At the ML-r2SCAN shifted to the HSE06 gap + SOC level, Ba2SbAlSe5 (Cmc21) shows an E_onset (direct absorption, α = 10/μm) of 2.43 eV.
At the ML-r2SCAN+rVV10 level, MgAl2Te4 (P32, trigonal) shows an estimated band gap volume deformation potential of 1.37 eV.